ML-r2SCAN gives the (10-1) surface of CsSrVO4 (P21/m) a surface energy γ of 0.28 J/m².

ML-GW (G0W0 from r2SCAN) predicts that Ca5GeP2 (P6_3/mmc) has an estimated energy band gap of 0.94 eV.

ML-r2SCAN gives the (110) surface of Ti2N (I41/amd) a surface energy γ of 2.70 J/m².

ML-r2SCAN predicts that a neutral V_O center in Ge2IrO6 (Pbcn) (O-rich) has an E_f of 3.62 eV.

ML-r2SCAN+rVV10 gives As11Li5Rb4Si9 (Aem2) (at 300 K) a κ_L (isotopically pure) of 0.77 W m⁻¹ K⁻¹.

ML-r2SCAN predicts that a (110)-oriented surface of CaLa4O13Si3 (Fdd2) has an IP of 5.70 eV.

ML-HSE06+SOC gives the In0.5Ga0.5As0.8125P0.1875/In0.25Al0.75As0.625P0.375 heterojunction on GaAs(001) (remark: this method failed a lab check) a barrier height for holes going from In0.5Ga0.5As0.8125P0.1875 to In0.25Al0.75As0.625P0.375 of 0.60 eV.

ML-r2SCAN gives Y5Ga10Ag2Ru3 (P31m) a modulus of rigidity (G) of 50 GPa.

ML-r2SCAN predicts that O6RbTaW (Ima2) has a B_0 of 108 GPa.

ML-r2SCAN predicts that Co2TaZr2 (P-3m1) has a modulus of rigidity (G) of 53 GPa.

ML-PBEsol gives Ru4Pd2Pt7Zn2Ge2Si (P4/mmm) a B_0 of 245 GPa.

ML-r2SCAN+rVV10 gives glassy GeO2-doped ZrO2 (12 mol% GeO2) (remark: a learned potential made the glass) a formation energy E_f of -3.44 eV per atom.

ML-r2SCAN gives a neutral O vacancy in SiGeRuO6 (P-1) (O-rich) an E_f of 3.98 eV.

ML-r2SCAN+D3 predicts that glassy S44Ge28Te19Al9 (remark: a learned potential made the glass) has an estimated E_g excluding tail states of 1.55 eV.

ML-r2SCAN predicts that a (10-10)-oriented surface of As3Ba5FO12 apatite (from the bulk band edges) has an IP of 5.93 eV.

ML-r2SCAN+rVV10 gives AlBr3Sc3 (Pm-3m) an enthalpy of formation of -1.25 eV per atom.

ML-r2SCAN predicts that the (10-14) surface of Zr3N2 (R3m) has a surface energy γ of 2.02 J/m².

ML-r2SCAN+rVV10 with HSE06 band edges predicts that Fm-3m LuS(100) on I-43d Bi4Si3O12(110) (remark: this method failed a lab check) has a Schottky barrier height for electrons of 1.56 eV.

ML-r2SCAN predicts that C3Ge3Nb13Tm12 (Immm) has a plasma energy ħω_p of 2.14 eV.

ML-r2SCAN gives B2RhW2 (C2/m) an enthalpy of formation of -0.30 eV per atom.

ML-r2SCAN predicts that N4Na2Zr3 (P-3m1) has an estimated energy band gap of 0.00 eV.

ML-PBEsol predicts that CaN3Ta2 (P-3m1) has an estimated energy band gap of 0.00 eV.

ML-r2SCAN+rVV10 predicts that MnNa2Se4Sn (I-4) has a hole eff. mass of 3.17 m_e.

ML-r2SCAN gives a (30-31)-oriented surface of Al5Li (P6/mmm) a workfunction of 4.01 eV.

ML-r2SCAN predicts that C14H13Cl2NO3 (P-1) (remark: without LO-TO splitting) has a highest-frequency Γ mode without LO–TO splitting of 3169 cm^-1.

ML-r2SCAN gives paired Al-on-In and In-on-Al antisites in Al2InN3 (Cmc2_1) (charge: 0) a formation energy of a close antisite pair of 1.02 eV.

ML-r2SCAN gives GeInLiP2S2Zn (P-42_1m) an average lattice thermal conductivity κ_L at 300 K without isotope scattering (Boltzmann transport equation, r2SCAN) of 14.6 W m⁻¹ K⁻¹.

ML-r2SCAN+rVV10 gives the Ti2AlC(0001) [P6_3/mmc]/CuInS2(110) [I-42d] interface (remark: this method failed a lab check) a separation work of 3.32 J/m².

ML-r2SCAN+rVV10 gives BaCu2La2Te18Zn13 (P2_1) an estimated energy band gap of 1.07 eV.

ML-r2SCAN+rVV10 gives Y(0001) on SrMoO3(110) (cubic perovskite structure) (remark: this method failed a lab check) an ideal work of separation (W_sep) of 3.06 J/m².

ML-r2SCAN gives N8NpSr3Th3 (R-3m) an estimated energy band gap of 1.08 eV.

ML-PBEsol predicts that the (101) surface of Ba2PdPb (P21/m) has a surface energy γ of 0.50 J/m².